{"compound": "ordered Sr0.2Ca0.8Pd", "space_group": "P4/mmm", "method": "ML-DFT-r2SCAN", "reflectance at a wavelength of 650 nm [%]": 73.1}
{"compound": "Mg3Ni7IrPd5", "space_group": "Fm-3m", "method": "ML-DFT-r2SCAN", "reflectance at a wavelength of 650 nm [%]": 66.2}